At the ML-DFT-r2SCAN level, LaMg5Ga5Pt (space group Pc) shows a bulk modulus of 64 GPa.

At the ML-r²SCAN+rVV10 level, Li2Ca2BaSn2Te6 (space group R-3m) shows a bulk modulus of 38.0 GPa.

According to ML-DFT-r2SCAN, Bi7 Ga32 I1 La7 Y1 (space group P1) has a bulk modulus of 57 GPa.

According to ML-DFT-r2SCAN, ScNiSi (space group Pbam) has a bulk modulus of 140 GPa.

At the ML-r²SCAN+rVV10 level, Cs3Li3Mn2CdTe6 (space group Pmmm) shows a bulk modulus of 22.8 GPa.

According to ML-DFT-r2SCAN, Nb1 Pt2 Rh1 (space group P4/mmm) has a bulk modulus of 278 GPa.

At the ML-DFT-r2SCAN level, Al5 Ca3 Sr4 (space group P63/mmc) shows a bulk modulus of 30.9 GPa.

At the ML-DFT (LDA) level, PdPt4S5 (space group Fm-3m) shows a bulk modulus of 154 GPa.

At the ML-r²SCAN+rVV10 level, Ag1 Bi1 Mn1 S3 (space group P3m1) shows a bulk modulus of 62 GPa.

At the ML-DFT-r2SCAN level, Ge1 Mg4 Si2 Sn1 Sr2 (space group I4mm) shows a bulk modulus of 49.6 GPa.

According to ML-DFT-r2SCAN, Bi1 Cd2 K3 O6 (space group C2/m) has a bulk modulus of 82 GPa.

At the ML-DFT-r2SCAN level, Al1 N3 V1 (space group Amm2) shows a bulk modulus of 134 GPa.

According to ML-DFT-r2SCAN, Ir5 Pd1 Sc6 (space group I4/mmm) has a bulk modulus of 167 GPa.

According to ML-DFT-r2SCAN, Dy3 Mn4 Nd1 (space group Pm) has a bulk modulus of 47.8 GPa.

According to ML-DFT-r2SCAN, Al8 Co3 Hf2 Mo3 Ta2 (space group Pmc21) has a bulk modulus of 172 GPa.

According to ML-DFT-r2SCAN, Br2 Cs2 I2 Mg1 (space group I4/mmm) has a bulk modulus of 13.3 GPa.

According to ML-DFT-r2SCAN, Co1 Ga2 Ge1 Ni2 (space group Ama2) has a bulk modulus of 157 GPa.

At the ML-r²SCAN+U level, NiV2O6 (space group Pbcn) shows a bulk modulus of 169 GPa.

At the ML-DFT-r2SCAN level, Ni8 P9 Se5 Ti14 (space group I4/mmm) shows a bulk modulus of 115 GPa.

According to ML-DFT-r2SCAN, Hf1 Pd1 Zn2 (space group Pmmn) has a bulk modulus of 140 GPa.

At the ML-r²SCAN+rVV10 level, O4 Sc1 (space group C2/m) shows a bulk modulus of 56 GPa.

At the ML-DFT-r2SCAN level, Ce1 Ge2 Ni1 (space group Cmcm) shows a bulk modulus of 101 GPa.

According to ML-DFT-r2SCAN, Co1 Fe1 P2 (space group Cm) has a bulk modulus of 206 GPa.

According to ML-DFT-r2SCAN, Al6Zn2CdTe4S8 (space group P1) has a bulk modulus of 39.5 GPa.